These calculated values have been blurred a little, so none is exact.

Method: approximate PBE0; property: transition level above valence band (-2/-3); structure: a vacancy of O next to a vacancy of Sc in cubic Sc2O3 (Ia-3); value: about 6.0 eV.
For the K₀.₅Na₀.₅TaO₃/Sr₀.₅Pb₀.₅Hf₀.₅Ti₀.₅O₃ heterojunction on a (001) SrTiO₃ substrate (remark: this method failed a lab check: barrier for electrons), the electron barrier from the first layer into the second expected from approximate dielectric-dependent hybrid+SOC is about 0.7 eV.
Within the approximate r2SCAN meta-GGA approximation, the metastable transition level above valence band (+3/+2) for a N vacancy (VN) in beta-trisilicon tetranitride takes the value 0.4 eV.
For barium in gold at 550 K, the free energy of segregation to grain boundaries at the approximate r2SCAN meta-GGA level of theory is -1.43 eV.
With approximate HSE06 hybrid DFT, the transition level above valence band (+2/0) for a Ga interstitial adjacent to a C-for-N substitution (Gaᵢ–C_N) in wurtzite gallium mononitride (P6₃mc) is about 3.09 eV.
We consider Ge on Al's site next to Si on Al's site in wurtzite AlN (P63mc), for which the approximate r2SCAN meta-GGA binding energy (positive if they attract) (Ge_Al(-1) + Si_Al(+1) → Ge_Al–Si_Al(0)) is 0.85 eV.
